| compound | space group | functional | density of states effective mass of holes [m_e] |
|---|---|---|---|
| CsKCd2P2 | No. 164 | ML-r²SCAN+rVV10 | 1.17 |
| Sr6Zn2Ge3S15 | R32 | ML-r²SCAN+rVV10 | 5.1 |
| Sr2TiO(SbO4)2 | No. 9 | ML-DFT-r2SCAN | 7.2 |
| KLiHgGeS4 | No. 123 | ML-DFT-r2SCAN | 2.36 |
| Cu2CdSeTeS3 | Cm | ML-DFT-r2SCAN | 1.98 |
| K6NiH8 | No. 225 | ML-DFT-r2SCAN | 24.7 |
| Cs2CaCeS4 | No. 10 | ML-r²SCAN+rVV10 | 1.98 |
| Ag2Cr2TiSe6 | No. 162 | ML-DFT-r2SCAN | 0.76 |
| LiAg4SbS2Br20 | No. 4 | ML-r²SCAN+rVV10 | 5.0 |
| C26H24Cl6Cs2Bi2 | No. 2 | ML-r²SCAN+rVV10 | 6.4 |
| SrIrF5 | C2/c | ML-DFT-r2SCAN | 11.0 |
| Rb3ClF2 | Immm | ML-r²SCAN+rVV10 | 8.4 |
| Ba6AsP3 | R3 | ML-r²SCAN+rVV10 | 6.6 |
| potassium tellurate (K2TeO4) | No. 62 | ML-DFT-r2SCAN | 10.9 |
| Gd3FeGaTe7 | P63 | ML-DFT-r2SCAN | 2.26 |
| CsBiCl14 | No. 1 | ML-r²SCAN+rVV10 | 9.4 |
| C11H13BrO4 | No. 2 | ML-r²SCAN+rVV10 | 8.4 |
| ZnCrWO4 | No. 74 | ML-r²SCAN+U | 3.18 |
| Cs2K3Ge5Se15 | No. 9 | ML-DFT-r2SCAN | 4.7 |
| C8F7ClN2 | C2/c | ML-r²SCAN+rVV10 | 9.0 |
| SrPdF4 | No. 36 | ML-r²SCAN+U | 11.3 |
| C8H18Sr2O9 | No. 73 | ML-r²SCAN+rVV10 | 8.6 |
| Hg2Ca2OF6 | No. 227 | ML-r²SCAN+U | 11.2 |
| FeRe2O9 | No. 36 | ML-r²SCAN+U+rVV10 | 11.4 |